Compound & Functional & Ideal work of separation (unrelaxed) [J/m2] \\
\hline
monolayer SnS2 on Zn(10-10) & ML-r²SCAN+rVV10 & 0.5 \\